Approximate values from a learned model for materials that may not exist (not first-principles results)

* orthorhombic B₂Be₂O₁₆P₄Zn (Pmm2, #25): ML-r²SCAN high-frequency relative permittivity 2.5
* Pm-3m Ti3AlN(100) on R-3c Al2O3(11-23): ML-r2SCAN+rVV10 with HSE06 band edges (remark: this method failed a lab check) n-type Schottky barrier height 3.5 eV